Neural-network predictions (not first-principles results):

In<sub>0.6875</sub>Ga<sub>0.3125</sub>As<sub>0.5</sub>P<sub>0.5</sub>–Al<sub>0.5625</sub>Ga<sub>0.4375</sub>As<sub>0.25</sub>Sb<sub>0.75</sub> heterointerface on a (001) InP substrate
functional: ML-HSE06 + spin-orbit coupling
remark: this method failed a lab check
conduction-band offset (Al<sub>0.5625</sub>Ga<sub>0.4375</sub>As<sub>0.25</sub>Sb<sub>0.75</sub> minus In<sub>0.6875</sub>Ga<sub>0.3125</sub>As<sub>0.5</sub>P<sub>0.5</sub>): 0.8 eV

ZnCdTe (Zn content 62.5%)–Cd<sub>0.4375</sub>Mg<sub>0.5625</sub>Se<sub>0.75</sub>Te<sub>0.25</sub> heterointerface on a (001) ZnTe substrate
functional: ML-HSE06 + spin-orbit coupling
remark: this method failed a lab check
conduction-band offset (Cd<sub>0.4375</sub>Mg<sub>0.5625</sub>Se<sub>0.75</sub>Te<sub>0.25</sub> minus Zn<sub>0.625</sub>Cd<sub>0.375</sub>Te): -0.5 eV